Approximate values from a learned model for known or invented materials (not simulated directly).

Task: estimate the ML-r2SCAN result for the (001) surface of Zr3Cd4 (I4/mmm).
Answer: surface formation energy 0.89 J/m2

Task: estimate the ML-HSE06 result for La9Nd7P6Se11 (C2/m) (remark: 4f levels left out).
Answer: estimated electronic band gap 0.00 eV

Task: estimate the ML-r2SCAN result for the (0001) ZrHf2C2 surface (R-3m).
Answer: E_vac − EF 4.60 eV

Task: estimate the ML-r2SCAN+rVV10 result for CsLi2Ca2BiI4 (Pnma).
Answer: CBM effective mass 0.58 m0

Q: What does ML-r2SCAN+rVV10 give for monolayer GeSe on Ru(0001)?
A: The unrelaxed work of separation W_sep is 2.51 J/m2.

Task: estimate the ML-r2SCAN+rVV10 result for monolayer PtSe2 on Ag(110).
Answer: unrelaxed work of separation W_sep 0.93 J/m2

Q: What does ML-r2SCAN+rVV10 with HSE06 band edges give for orthorhombic InGaN2(100) [wurtzite (11-20)] on top of TiSi2-type RuAl2(001)?
A: The valence-band offset (InGaN2 minus RuAl2) is -1.81 eV.

Q: What does an ML model of a dielectric-dependent hybrid+SOC give for the LaAlO3–LaScO3 heterointerface, strained to SrZrO3 (001) (remark: this method failed a lab check)?
A: The conduction-band offset (LaScO3 minus LaAlO3) is 0.92 eV.